Properties predicted by machine learning for known or invented materials

ML-r2SCAN+rVV10 with HSE06 band edges run on MgAlInSb2Se4 (P-3m1), interstitial Sb (remark: further charges may be stable) finished: transition level above valence band (+1/0) = 0.40 eV
ML-DD-RSH-CAM run on monoclinic SiO₂ (P2₁/c), vacant oxygen site (Va(O)) (remark: further charges may be stable) finished: transition level above valence band (+1/0) = 4.47 eV
ML-DD-RSH-CAM run on SrGeO3 (R-3), Li on Sr's site (remark: further charges may be stable) finished: transition level above valence band (+1/0) = 1.83 eV
ML-HSE run on orthorhombic Ca₃SbP (Cmcm), calcium self-interstitial (Caᵢ) (remark: further charges may be stable) finished: transition level above valence band (+1/0) = 1.14 eV
ML-HSE run on Na2Se (Fm-3m), Cl on Se's site (remark: further charges may be stable) finished: transition level above valence band (+1/0) = 2.97 eV
ML-HSE run on tetragonal SrB₂C₂ (I4/mcm), strontium self-interstitial (Srᵢ) (remark: further charges may be stable) finished: transition level above valence band (+1/0) = 0.94 eV
ML-r2SCAN with HSE06 band edges run on tetragonal Ca₂Mg₂GeSi (P4mm), nickel on the magnesium site (Ni(Mg)) (remark: further charges may be stable) finished: transition level above valence band (+1/0) = 0.01 eV
ML-HSE run on monoclinic La₄N₂Se₃ (C2/c), fluorine on the selenium site (F(Se)) (remark: further charges may be stable) finished: transition level above valence band (+1/0) = 2.40 eV